Rough figures, taken from calculations and perturbed at random

monoclinic ZrO$_{2}$ (space group P2$_{1}$/c), Sc–C complex (Sc$_\text{Zr}$–C$_\text{O}$) by approximate DFT-HSE06 -> transition level (+/3-) below E$_{c}$ 1.67 eV
AlN, S-on-N substitution by approximate DFT-HSE06 (remark: at or just beyond a band edge in HSE06) -> acceptor level (0/-) below E$_{c}$ -0.21 eV
ordered Hf$_{0.5}$Zr$_{0.5}$O$_{2}$ (space group Pc), Mg–C complex (Mg$_\text{Hf}$–C$_\text{O}$), ordered alloy by approximate DFT-HSE06 -> transition level (2+/-) below E$_{c}$ 1.3 eV
monoclinic HfO$_{2}$, Sc–F complex (Sc$_\text{Hf}$–F$_\text{O}$) by approximate DFT-HSE06 -> acceptor level (0/-) below E$_{c}$ 0.23 eV